Machine-learning estimates, not calculations

Within surrogate HSE06, the first-neighbour pair formed by one Ge atom in place of a host C atom and substitutional Ge on the C site in 4H-SiC is found to have a binding energy for E_F pinned at the valence band's top of 0.27 eV. Within ML-r2SCAN, Nb_B bound to a nearest-neighbour B vacancy with charge -2 in BAs (space group F-43m) (zinc-blende) is found to have a migration enthalpy of 3.48 eV.